Estimates, from a fitted model

The ML-estimated energy gap of NaPH₃Si₂N₃O₄ is 6.36 eV.